ML-r2SCAN+rVV10 with HSE06 band edges predicts that Te-site N (N$_{\mathrm{Te}}$) in ScSbTe$_3$S in P-1, No. 2 (remark: further charges may be stable) has a (0/−) acceptor level above the valence band of 0.03 eV.
ML-PBEsol gives TcSiO$_4$ in Cmmm, No. 65 a predicted E$_g$ of 0.59 eV.
ML-r2SCAN gives Ca$_2$RuRhO$_6$ in C2/m, No. 12 (absolute temperature 300 K) a k$_L$ (no isotope scattering) of 11.1 W/(m·K).
ML-r2SCAN+rVV10 with HSE06 band edges predicts that hcp Lu (0001)/trigonal SrGeTeO$_6$ (11-20) (remark: this method failed a lab check) has an electron Schottky barrier of 0.75 eV.
ML-r2SCAN gives LaPt$_4$Ga$_6$ in I-42m, No. 121 an ω$_p$ of 3.05 eV.
ML-r2SCAN+rVV10 with HSE06 band edges predicts that Cl on S's site in Cd4SeS3 in R3m (remark: further charges may be stable) has a (0/−) acceptor level above the valence band of 2.02 eV.
ML-r2SCAN+rVV10 gives Bi(0001) on ZrN(110) (rock salt structure) (remark: this method failed a lab check) a work of interfacial separation per unit area of 1.35 J m-2.
ML-r2SCAN gives Pm$_5$Rh$_6$ in Cmmm, No. 65 a B$_0$ of 102 GPa.
ML-r2SCAN with hybrid band edges predicts that amorphous Ga0.7Y0.3O1.5 on AlGaAs2 (remark: a learned potential made the glass; this method failed a lab check) has a conduction-band edge of the insulator above that of the semiconductor of -0.14 eV.
ML-r2SCAN with HSE06 band edges predicts that N-site S (S$_{\mathrm{N}}$) in LaMg$_2$NbN$_4$ in Pmn2$_1$, No. 31 (remark: further charges may be stable) has a (+/0) donor level above the valence band of 2.93 eV.
ML-RPBE gives the (1 0 0) face of Sc$_2$Ca$_3$Ni$_2$ in Cmcm, No. 63 a N adsorption energy (RPBE) of -1.75 eV.
ML-r2SCAN gives Hf$_3$Fe$_4$Ga in Fdd2, No. 43 a G-modulus of 62 GPa.
ML-r2SCAN predicts that Ca$_{11}$Bi$_7$B$_7$O$_{32}$ in P1, No. 1 has a B$_0$ of 70 GPa.
ML-r2SCAN predicts that the (0 0 1) face of LaPd$_2$Ge$_2$ in I4/mmm, No. 139 has a specific surface energy of 1.30 J m-2.
ML-r2SCAN predicts that non-crystalline In$_{0.61}$Ga$_{0.3}$Bi$_{0.09}$O$_{1.5}$ (remark: a learned potential made the glass) has a static relative permittivity of 16.0.
ML-r2SCAN predicts that In$_{24}$V$_7$PO$_{56}$ in Fmm2, No. 42 has a static dielectric constant of 18.4.
an ML model of a dielectric-dependent hybrid + SOC predicts that the β-(In$_{0.25}$Ga$_{0.75}$)$_2$O$_3$/β-(Al$_{0.625}$Ga$_{0.375}$)$_2$O$_3$ heterojunction, coherently strained to (010)-oriented β-Al$_{0.25}$Ga$_{1.75}$O$_3$ (remark: this method failed a lab check) has a valence-band edge of the first layer above that of the second layer of 0.13 eV.
ML-r2SCAN predicts that C4O2N10 in P21/c has a B$_0$ of 9.0 GPa.
ML-r2SCAN+rVV10 gives C9H5BrFe2O2 in P-1 an electron effective mass of 11.3 mₑ.
ML-r2SCAN+rVV10 with HSE06 band edges gives monoclinic Y$_2$S$_3$ (10-1) on top of hexagonal perovskite Ba$_5$Nb$_4$O$_{15}$ (0001) a valence-band edge of the film above that of the substrate of 2.31 eV.
ML-r2SCAN on a learned potential's paths predicts that Al migration by the vacancy mechanism in AlN in Fm-3m (charge: 3, path: the easiest) has a migration energy ΔE$_m$ of 2.90 eV.
ML-r2SCAN gives TbCoSn$_2$ in P-1, No. 2 (remark: 4f levels left out) a predicted E$_g$ of 0.00 eV.
ML-r2SCAN predicts that an isolated Co impurity in Rh has an enthalpy of solution from the pure element of 0.16 eV.
ML-r2SCAN+rVV10 predicts that Bi (0001)/sinoite-type Si$_2$N$_2$O (110) (remark: this method failed a lab check) has a work of interfacial separation per unit area of 0.54 J m-2.
ML-HSE06 + SOC gives In0.75Ga0.25P/In0.8125Al0.1875Sb on In0.5Al0.5As(001) (remark: this method failed a lab check) a conduction-band edge of the second layer above that of the first layer of 0.21 eV.
ML-r2SCAN+rVV10 predicts that kesterite Cu$_2$ZnSnS$_4$ (001) covered by orthorhombic TiGe$_2$ (111), coincidence cell 2 (remark: this method failed a lab check) has an interface separation energy of 1.18 J m-2.
ML-r2SCAN gives a neutral Ni monovacancy (V$_{\mathrm{Ni}}$) in TiNiBi in Pnma, No. 62 (Ni-rich growth conditions) an E$_f$ of 0.52 eV.
ML-r2SCAN+rVV10 gives GeH$_2$At$_2$ in C2/m, No. 12 an electron effective mass of 0.29 mₑ.
ML-r2SCAN+rVV10 with HSE06 band edges predicts that C49 ZrSi$_2$ (021)/orthorhombic MgB$_4$ (100) (remark: this method failed a lab check) has an electron Schottky barrier of 1.00 eV.
ML-r2SCAN predicts that CsHSeO$_3$ in P-1, No. 2 has a static dielectric constant of 6.30.
ML-r2SCAN predicts that Mg$_4$Mo$_5$O$_{17}$ in P-1, No. 2 has a static dielectric constant of 16.0.
ML-r2SCAN predicts that the (1 1 0) face of Li$_2$TaNbO$_6$ in C2/m, No. 12 has a specific surface energy of 0.76 J m-2.